Machine-learning estimates, not calculations

orthorhombic Fe3C(110)/tetragonal CoPt(101)
functional: ML-predicted r2SCAN+rVV10
interface separation energy: 4.41 J m⁻²

tetragonal Nb4N5(001)/ε-ZnO2H2(001)
functional: ML-predicted r2SCAN+rVV10
remark: this method failed a lab check: work of separation
interface separation energy: 1.57 J m⁻²

trigonal TiSe2(0001)/cubic PbSe(110)
functional: ML-predicted r2SCAN+rVV10
remark: this method failed a lab check: work of separation
interface separation energy: 0.43 J m⁻²

rhombohedral NaHF2(11-20)/tetragonal GeO2(100)
functional: ML-predicted r2SCAN+rVV10
interface separation energy: 0.86 J m⁻²